Task: estimate the ML-DFT (r2SCAN) result for the (001) surface of orthorhombic Sc6BiS4 (#63).
Answer: work function 3.2 eV

Q: What does ML-DFT (r2SCAN) give for the (110) surface of orthorhombic Ni5B3 (#63)?
A: The work function is 4.9 eV.

Q: What does ML-r²SCAN+rVV10 give for the (110) surface of orthorhombic Ag4CaP2 (#65)?
A: The work function is 3.6 eV.

Q: What does ML-DFT (r2SCAN) give for the (013) surface of orthorhombic Y2Si3 (#71)?
A: The work function is 3.7 eV.

Task: estimate the ML-DFT (r2SCAN) result for the (110) surface of tetragonal Mn4Te5 (#87).
Answer: work function 5.0 eV

Task: estimate the ML-DFT (r2SCAN) result for the (151) surface of Sc2Zn2Sn (Cmmm).
Answer: work function 3.9 eV

Task: estimate the ML-r²SCAN+rVV10 result for the (11-20) surface of hexagonal BiRh2Po (#187).
Answer: work function 4.5 eV

Q: What does ML-DFT (r2SCAN) give for the (102) surface of tetragonal ZnRh6Ru (#123)?
A: The work function is 4.8 eV.